Surrogate-model predictions for materials that may not exist (not first-principles results):

Calculations on the (10-1) surface of BaSn(AsO4)2 [C2/c] (from the bulk band edges) with ML-r²SCAN yield an E_vac − E_VBM of 8.24 eV.

Calculations on ordered YIn0.25Ga0.75 [Pmm2] with ML-PBEsol + spin-orbit coupling yield a resistivity ρ at 300 K of 60 micro-ohm cm.